Compound, Symmetry, Case, Functional, Remark, Result
tetragonal Sc3Pd2Pt, "P4/mmm, tetragonal", -, ML-DFT (r2SCAN), -, ωp 6.3 eV
orthorhombic Mg2SiS4, "Pnma, orthorhombic", Sr at the S position, ML-r²SCAN with HSE06 band edges, further charges may be stable, (0/-1) charge transition level above the VBM 3.4 eV
Y2Si2O7(111) (thortveitite structure)/Fe(110) interface, -, -, ML-r²SCAN+rVV10 with HSE06 band edges, -, electron injection barrier 2.2 eV
amorphous ZnO-SiO2-Ga2O3 (molar ratio 86:10.4:3.6), -, -, ML-DFT (r2SCAN), a learned potential made the glass, dielectric constant κ (static) 11
BaHo2CdO5, Immm, at 300 K, ML-r²SCAN+U, -, lattice thermal conductivity κ_pure of isotopically pure material 2.9 W m⁻¹ K⁻¹
Cu alloyed with Ti (T = 500 K), -, -, ML-DFT (r2SCAN), -, Gibbs energy of GB segregation -0.5 eV
tetragonal Y5STe4, "I4/m, tetragonal", (112) slab, ML-RPBE, -, N adsorption energy (RPBE) -0.4 eV
tetragonal Ca2NiAl4Sn2, "I4/mmm, tetragonal", (107) slab, an ML model of the study of adsorption in HSE06+D4 (starting from r²SCAN's structures), -, ΔE_ads of H (HSE06-D4) -0.6 eV
Pt alloyed with Re (T = 550 K), -, -, ML-DFT (r2SCAN), -, Gibbs energy of GB segregation 0.0 eV
orthorhombic Mo5GaC2, "Immm, orthorhombic", -, ML-DFT (r2SCAN), -, ρ(300 K) 44 μΩ-cm
L12 Ni3Si(100) on top of tetragonal BaAl2Te4(100), -, -, ML-r²SCAN+rVV10 with HSE06 band edges, this method failed a lab check, electron injection barrier 0.6 eV
hexagonal Ta8C5, "P63mc, hexagonal", (0001) slab, ML-DFT (r2SCAN), -, specific surface energy 2.8 J/m^2